Estimates, from a fitted model

Columns: ML-estimated Debye temperature [kelvin]; ML-estimated bulk modulus [GPa]; ML-estimated formation energy [eV atom⁻¹]
ZrSb13 is 210 44 -0.14
Li1 N6 is 337 18 0.29
Ag1 Lu1 Ni4 is 323 150 -0.29
Sn3Se is 180 45 -0.25
C1 Re2 Ru1 Y1 is 310 220 -0.30
Tb3CPb is 279 80 -0.68
Ga5 Lu1 Te1 is 245 60 -0.44
InH3 is 230 16 0.33